Surrogate-model predictions

Within ML-estimated r²SCAN+rVV10, the kesterite Cu2ZnSnS4(100)/orthorhombic InPO4(011) interface is found to have a work of separation of 1.13 J m⁻².
R-3 Pd20Te7(01-12) on C2/m CuAl(001) was studied in ML-estimated r²SCAN+rVV10, where its work of separation equals 3.09 J m⁻².
the tetragonal AgInS2(101)/cubic ScNiBi(110) interface was studied in ML-estimated r²SCAN+rVV10, where its work of separation equals 1.54 J m⁻².
the tetragonal YB4(100)/cubic YPt3(100) interface was studied in ML-estimated r²SCAN+rVV10, where its work of separation equals 3.39 J m⁻².
the tetragonal NbPd3(001)/rhombohedral LaAlO3(01-12) interface was studied in ML-estimated r²SCAN+rVV10 (remark: this method failed a lab check: work of separation), where its work of separation equals 2.23 J m⁻².
the tetragonal CuAu(001)/trigonal SiTe2(01-11) interface was studied in ML-estimated r²SCAN+rVV10, where its work of separation equals 1.93 J m⁻².
the C15 YNi2(100)/hexagonal Pt2Si3(0001) interface was studied in ML-estimated r²SCAN+rVV10, where its work of separation equals 3.58 J m⁻².
Within ML-estimated r²SCAN+rVV10, the hexagonal ScTe(10-11)/cubic YMg(100) interface is found to have a work of separation of 1.66 J m⁻².
the tetragonal Hf3Si2(110)/monoclinic HfS3(001) interface was studied in ML-estimated r²SCAN+rVV10 (remark: this method failed a lab check: work of separation), where its work of separation equals 4.18 J m⁻².
Within ML-estimated r²SCAN+rVV10, the tetragonal Co2B(101)/1T'-MoTe2(001) interface is found to have a work of separation of 1.24 J m⁻².
the tetragonal FePd(001)/TiO2(112) (I41/amd) interface was studied in ML-estimated r²SCAN+rVV10 (remark: this method failed a lab check: work of separation), where its work of separation equals 1.75 J m⁻².
Within ML-estimated r²SCAN+rVV10, R-3m HgIn(01-12) on Fd-3m YRh2(100) is found to have a work of separation of 2.68 J m⁻².